Learned estimates of DFT results for known or invented materials (not calculations)

## amorphous SiO₂/HfO₂ interface modified by an oxide layer of 50 at.% Ge and 50 at.% Be on a cation basis
ML-r²SCAN results
remark: a learned potential made the glass; this method failed a lab check; the HfO2 is largely crystalline
ΔV_th: 0.085 V

## amorphous SiO₂/HfO₂ interface modified by an oxide layer of 50 at.% Li and 50 at.% Mg on a cation basis
ML-r²SCAN results
remark: a learned potential made the glass; this method failed a lab check; the HfO2 is largely crystalline
ΔV_th: -0.658 V

## a-SiO₂/a-HfO₂ (Na oxide layer)
ML-r²SCAN results
remark: a learned potential made the glass; this method failed a lab check; the HfO2 is largely crystalline
ΔV_th: -1.634 V

## a-SiO₂/PO_x/a-HfO₂ (3.6×10¹⁴ P atoms/cm² in the interlayer)
ML-r²SCAN results
remark: a learned potential made the glass; this method failed a lab check; the HfO2 is largely crystalline
ΔV_th: -0.478 V

## amorphous SiO₂/HfO₂ interface modified by an oxide layer of 50 at.% Nb and 50 at.% Ti on a cation basis
ML-r²SCAN results
remark: a learned potential made the glass; this method failed a lab check; the HfO2 is largely crystalline
ΔV_th: -0.164 V

## amorphous SiO₂/HfO₂ interface modified by an oxide layer of 75 at.% Zr and 25 at.% Ba on a cation basis
ML-r²SCAN results
remark: a learned potential made the glass; this method failed a lab check; the HfO2 is largely crystalline
ΔV_th: -0.530 V

## amorphous SiO₂/HfO₂ interface modified by an oxide layer of 75 at.% Li and 25 at.% Pb on a cation basis
ML-r²SCAN results
remark: a learned potential made the glass; this method failed a lab check; the HfO2 is largely crystalline
ΔV_th: -0.993 V

## amorphous SiO₂/HfO₂ interface modified by an oxide layer of 75 at.% V and 25 at.% Mo on a cation basis
ML-r²SCAN results
remark: a learned potential made the glass; this method failed a lab check; the HfO2 is largely crystalline
ΔV_th: -0.239 V

## amorphous SiO₂/HfO₂ interface modified by an oxide layer of 75 at.% Lu and 25 at.% Th on a cation basis
ML-r²SCAN results
remark: a learned potential made the glass; this method failed a lab check; the HfO2 is largely crystalline
ΔV_th: -0.255 V

## amorphous SiO2/HfO2 with an oxide layer of 50% B and 50% U
ML-r²SCAN results
remark: a learned potential made the glass; this method failed a lab check; the HfO2 is largely crystalline
ΔV_th: -0.282 V

## amorphous SiO2/HfO2 with an oxide layer of 50% Dy and 50% W
ML-r²SCAN results
remark: a learned potential made the glass; this method failed a lab check; the HfO2 is largely crystalline
ΔV_th: -0.214 V

## amorphous SiO2/HfO2 with an oxide layer of 75% Mo and 25% Ga
ML-r²SCAN results
remark: a learned potential made the glass; this method failed a lab check; the HfO2 is largely crystalline
ΔV_th: -0.110 V

## amorphous SiO2/HfO2 with an oxide layer of 50% Po and 50% Sr, at 10.9×10¹⁴ cations/cm²
ML-r²SCAN results
remark: a learned potential made the glass; this method failed a lab check; the HfO2 is largely crystalline
ΔV_th: -1.093 V

## amorphous SiO₂/HfO₂ interface modified by an oxide layer of 75 at.% In and 25 at.% Sr on a cation basis
ML-r²SCAN results
remark: a learned potential made the glass; this method failed a lab check; the HfO2 is largely crystalline
ΔV_th: -0.513 V

## amorphous SiO₂/HfO₂ interface modified by an oxide layer of 50 at.% Nb and 50 at.% Ge on a cation basis
ML-r²SCAN results
remark: a learned potential made the glass; this method failed a lab check; the HfO2 is largely crystalline
ΔV_th: -0.146 V

## amorphous SiO₂/HfO₂ interface modified by an oxide layer of 75 at.% Ag and 25 at.% Mo on a cation basis
ML-r²SCAN results
remark: a learned potential made the glass; this method failed a lab check; the HfO2 is largely crystalline
ΔV_th: -0.859 V

## amorphous SiO₂/HfO₂ interface modified by an oxide layer of 75 at.% Mg and 25 at.% Gd on a cation basis
ML-r²SCAN results
remark: a learned potential made the glass; this method failed a lab check; the HfO2 is largely crystalline
ΔV_th: -0.375 V

## amorphous SiO₂/HfO₂ interface modified by an oxide layer of 75 at.% Be and 25 at.% Ce on a cation basis
ML-r²SCAN results
remark: a learned potential made the glass; this method failed a lab check; the HfO2 is largely crystalline
ΔV_th: -0.150 V

## amorphous SiO2/HfO2 with an oxide layer of 50% Th and 50% In, at 3.6×10¹⁴ cations/cm²
ML-r²SCAN results
remark: a learned potential made the glass; this method failed a lab check; the HfO2 is largely crystalline
ΔV_th: -0.216 V

## amorphous SiO₂/HfO₂ interface modified by an oxide layer of 75 at.% Pm and 25 at.% Ga on a cation basis
ML-r²SCAN results
remark: a learned potential made the glass; this method failed a lab check; the HfO2 is largely crystalline
ΔV_th: -0.436 V

## amorphous SiO2/HfO2 with an oxide layer of 75% Sc and 25% Ca
ML-r²SCAN results
remark: a learned potential made the glass; this method failed a lab check; the HfO2 is largely crystalline
ΔV_th: -0.333 V

## amorphous SiO₂/HfO₂ gate stack with 10.9×10¹⁴ cations/cm² in its 50% Al–50% Gd oxide dipole layer
ML-r²SCAN results
remark: a learned potential made the glass; this method failed a lab check; the HfO2 is largely crystalline
ΔV_th: -0.207 V

## amorphous SiO2/HfO2 with an oxide layer of Zr
ML-r²SCAN results
remark: a learned potential made the glass; this method failed a lab check; the HfO2 is largely crystalline
ΔV_th: -0.091 V

## amorphous SiO₂/HfO₂ interface modified by an oxide layer of 50 at.% Po and 50 at.% Li on a cation basis
ML-r²SCAN results
remark: a learned potential made the glass; this method failed a lab check; the HfO2 is largely crystalline
ΔV_th: -1.030 V

## amorphous SiO₂/HfO₂ interface modified by an oxide layer of 50 at.% Li and 50 at.% Tl on a cation basis
ML-r²SCAN results
remark: a learned potential made the glass; this method failed a lab check; the HfO2 is largely crystalline
ΔV_th: -1.087 V

## a-SiO₂/ThO_x/a-HfO₂ (10.9×10¹⁴ Th atoms/cm² in the interlayer)
ML-r²SCAN results
remark: a learned potential made the glass; this method failed a lab check; the HfO2 is largely crystalline
ΔV_th: -0.413 V

## amorphous SiO₂/HfO₂ interface modified by an oxide layer of 75 at.% Cs and 25 at.% Pb on a cation basis
ML-r²SCAN results
remark: a learned potential made the glass; this method failed a lab check; the HfO2 is largely crystalline
ΔV_th: -1.960 V

## amorphous SiO₂/HfO₂ interface modified by an oxide layer of 75 at.% Zr and 25 at.% Ag on a cation basis
ML-r²SCAN results
remark: a learned potential made the glass; this method failed a lab check; the HfO2 is largely crystalline
ΔV_th: -0.425 V

## amorphous SiO2/HfO2 with an oxide layer of 75% Rb and 25% Pr
ML-r²SCAN results
remark: a learned potential made the glass; this method failed a lab check; the HfO2 is largely crystalline
ΔV_th: -1.784 V

## amorphous SiO₂/HfO₂ interface modified by an oxide layer of 75 at.% Cs and 25 at.% Zr on a cation basis
ML-r²SCAN results
remark: a learned potential made the glass; this method failed a lab check; the HfO2 is largely crystalline
ΔV_th: -1.700 V

## amorphous SiO2/HfO2 with an oxide layer of 75% La and 25% B
ML-r²SCAN results
remark: a learned potential made the glass; this method failed a lab check; the HfO2 is largely crystalline
ΔV_th: -0.548 V

## amorphous SiO₂/HfO₂ interface modified by an oxide layer of 75 at.% Ac and 25 at.% Lu on a cation basis
ML-r²SCAN results
remark: a learned potential made the glass; this method failed a lab check; the HfO2 is largely crystalline
ΔV_th: -0.511 V